Crystal  Space group  Theory  Predicted least direct gap [eV]
Li3USe3  R-3  ML-DFT-r2SCAN  0.78
C30H22Co2As4O10  P-1  ML-DFT-HSE06  3.85
BaAg2HfO4  P-1  ML-DFT-HSE06  3.11
C12H8MnMo3N4O11  P-1  ML-r2SCAN+rVV10  1.16
C4H12F2Ti2N2O8P2  P-1  ML-DFT-HSE06  4.47
C6H4IHgNO2  C2/c  ML-DFT-HSE06  3.61
RbSrTiAgO4  P1  ML-DFT-HSE06  4.10
Cd3Ta2O8  C2/c  ML-DFT-HSE06  4.51
Cs2LiSbI6  Fm-3m  ML-r2SCAN+rVV10  2.16
Ba4Ca3O9  P321  ML-DFT-r2SCAN  2.91
B2 potassium fluoride  -  ML-DFT-HSE06  8.77
FeGa2Te4  I-42m  ML-DFT-HSE06  1.29
TlGaAl2As4  P-421m  ML-DFT-HSE06  1.28
Li2ZrGeSe4  P2/m  ML-DFT-HSE06  0.72
SrCdSbH  P21/c  ML-DFT-HSE06  1.51
Rb4Co2Sn3Se9  Fmmm  ML-DFT-PBEsol  0.76
Ba2ScVO6  Fm-3m  ML-DFT-HSE06  2.69
Mg2MnMo3O9  P1  ML-r2SCAN+U  1.45
Ba2Mg2As2Se  R-3m  ML-DFT-HSE06  2.16
Rb2Hf2Mg4Cu2Te5Se5  C2/c  ML-DFT-r2SCAN  0.98
Rb2KMoF6  Fm-3m  ML-GW (G0W0 from r2SCAN)  5.96
Li3Nb3Tl6O4F16  Cmc21  ML-DFT-HSE06  4.62
Rb2MoSe4  Pnma  ML-r2SCAN+rVV10  1.20
MgAl2Pt3O10  P-1  ML-DFT-HSE06  3.37
Mg3Mn2ZnHgSb6  I-4  ML-r2SCANh  1.00
NaAlSe2  C2/c  ML-DFT-r2SCAN  3.27
tin(IV) sulfate (Sn(SO4)2)  R3  ML-DFT-r2SCAN  3.56
Sc2O2Te  R-3c  ML-DFT-HSE06  1.87
CsMo2As4W2N15  Pnma  ML-DFT-r2SCAN  1.53
RbW3Cl9  P-3  ML-r2SCAN+U  1.69
NiMn3Cl8  R-3m  ML-r2SCAN+U+rVV10  2.93
NbH4BeF3  I-4m2  ML-r2SCAN+rVV10  2.03